Machine-learning estimates, not calculations

Crystal & System & Functional & Migration barrier [eV] \\
\hline
CdTe & interstitial Sb in charge state 0, zinc-blende & ML-r2SCAN & 0.54 \\